Surrogate-model predictions (not calculations)

At the ML-r2SCAN+U level, Cu2TiO4 (I41/amd) shows an estimated band gap of 1.68 eV.

According to an ML model of a dielectric-dependent hybrid + SOC, a β-(In0.125Ga0.875)2O3/β-(Al0.75Ga0.25)2O3 heterostructure, strained to β-Ga2O3 (010) (remark: this method failed a lab check) has an electron barrier from the first layer into the second of 1.69 eV.

At the ML-r²SCAN level, Nb3Pb on GaAs(110) shows an interface energy of 0.52 J/m².

According to ML-r2SCAN+rVV10, C14H16N4In2Si (P-1) has an estimated band gap of 2.71 eV.

According to ML-r2SCAN+rVV10 with HSE06 band edges, the orthorhombic SrZrO3 (001)/SrBi2O4 (100) heterojunction has a valence offset (film less substrate) of -0.89 eV.

At the ML-r²SCAN level, the neutral v_{Se} defect in Ag2ZrSe2S (C2/m) (selenium chemical potential at its upper limit) shows a formation energy of 1.99 eV.

According to ML-r²SCAN, Fe67Ta15P14Nb4 glass (remark: a learned potential made the glass; the modulus is about 15% above a fully relaxed glass's) has a Young's modulus of 153 GPa.

At the ML-r2SCAN+rVV10 with HSE06 band edges level, the Se_{i} defect in Ba13Lu2Te2Se8S6 (C2) (optimal growth conditions for forming the defect) (remark: further charges may be stable) shows a formation energy with Fermi level in mid gap of 1.30 eV.